# ML estimates for possibly hypothetical materials (not simulated directly)

Q: What does ML-r2SCAN meta-GGA give for Ag2Cr2SnS6 (space group C2)?
A: The CBM effective mass is 1.60 m_e.

Task: estimate the ML-r2SCAN meta-GGA result for orthorhombic BiZr₆Mg₆Sb (space group Fmm2).
Answer: formation energy per atom -0.22 eV atom⁻¹

Q: What does ML-r²SCAN+rVV10 give for a-Si₁₂.₂Nb₉.₂Al₈.₅B₄.₁O₆₆.₁ (remark: a learned potential made the glass)?
A: The modulus of elasticity in tension is 64 GPa.

Task: estimate the ML-HSE06 + SOC result for the In₀.₂₅Ga₀.₇₅As₀.₅₆₂₅P₀.₄₃₇₅/InGaP (In fraction 0.9375) heterojunction, strained to In₀.₃₇₅Al₀.₆₂₅As (001) (remark: this method failed a lab check).
Answer: conduction band offset ΔE_c (positive if lower in the first layer) -0.03 eV

Q: What does an ML model of a dielectric-dependent hybrid + SOC give for the PbHf₀.₇₅Ti₀.₂₅O₃/LaYO₃ heterojunction, strained to SrTiO₃ (001) (remark: this method failed a lab check)?
A: The valence band offset ΔE_v (positive if lower in the second layer) is 0.90 eV.

Task: estimate the ML-r2SCAN meta-GGA result for the (103) surface of Ba2IF2 (space group I4/mmm).
Answer: WF 2.15 eV

Q: What does ML-r2SCAN meta-GGA give for the (10-10) surface of LiCd3SiSe4Br3 (space group P63)?
A: The E_vac − E_VBM is 6.30 eV.

Task: estimate the ML-r2SCAN meta-GGA result for ZrN on ZnS (110).
Answer: interfacial energy per unit area (γ_int) 0.98 J/m²

Q: What does ML-r2SCAN meta-GGA give for trigonal Ga₂S₃ (space group P321)?
A: The formation energy per atom is -0.77 eV atom⁻¹.

Q: What does ML-r²SCAN+rVV10 give for amorphous Ta30Ti30Zr25La15 oxide (remark: a learned potential made the glass)?
A: The modulus of elasticity in tension is 108 GPa.

Task: estimate the ML-r²SCAN+rVV10 result for amorphous Na79Si21 oxide (remark: a learned potential made the glass).
Answer: modulus of elasticity in tension 45.4 GPa

Q: What does ML-r2SCAN meta-GGA give for orthorhombic SnNiNp (space group Pnma)?
A: The orientation-averaged linear expansion coefficient α(300 K) is 13.1 ppm/K.

Task: estimate the ML-r²SCAN+rVV10 result for triclinic Pd₁₆Sn₇AlMoMg₇ (space group P1).
Answer: predicted E_gap 0.00 eV

Q: What does ML-r²SCAN+U give for tetragonal Ba₃Se₂O₇ (space group I4/mmm) (T = 300 K)?
A: The phonon thermal conductivity of the isotopically pure crystal is 1.99 W/(m·K).

Task: estimate the ML-r²SCAN and r²SCAN+rVV10 result for orthorhombic NiNH₃SiO₃ (space group Pna2₁).
Answer: static ε_r 5.32

Q: What does ML-r2SCAN meta-GGA give for V₃Rh on 6H-SiC (0001)?
A: The interfacial energy per unit area (γ_int) is 1.74 J/m².